Estimates, from a fitted model

# ML-estimated energy gap [electron volts]; ML-estimated melting temperature [kelvin]
SrNaBO3 5.80 1523
EuAg2SiSe4 1.96 1164
Rb2PdI4 1.34 709
Ta2AgPS10 1.81 998
TlBiSe3 0.66 802
Sr3Lu3.8Tb0.2O9 5.45 2412
Ce0.9Yb0.1In3S6 1.11 1402
FAlN 4.88 1464
As0.9Si0.1 1.02 808
CsNa2AsS4 3.00 888
PtSF (P213, No. 198) 1.41 979
TiCu2Se3 0.62 1153
K2As8Se3 1.60 702
Sr3AlSe4F 3.38 1610
BaAgAs0.8P0.2 0.78 1367
LiNaMgS2 4.22 1268